Mn2AlGaCo2Pd2 (F-43m) | ML-DFT (r2SCAN) | shear modulus 73 GPa
Na₂GeSiS₄ (No. 31) | ML-DFT (r2SCAN) | energy of formation -0.91 eV per atom
Zr (0001) on Ta₂C (0001) | ML-r2SCAN+rVV10 (remark: this method failed a lab check) | work of separation 4.50 J/m²
(101)-oriented In₃AsSe₃ surface (No. 25), from the bulk band edges | ML-hybrid DFT (HSE06) | ionization potential 5.87 eV
(103)-oriented GaAg₃ surface (No. 139) | an ML model of the study of adsorption in HSE06 (starting from r2SCAN's structures) | adsorption energy of F by HSE06 -0.39 eV
(110)-oriented Zr₃NbC₄ surface (No. 221) | ML-DFT (r2SCAN) | adsorption energy of O by r2SCAN -0.98 eV
Ge53O (F-43m) | ML-hybrid DFT (HSE06) | energy of formation 0.04 eV per atom
InMo₂Se₄ (No. 166) | ML-hybrid DFT (HSE06) | energy of formation -0.61 eV per atom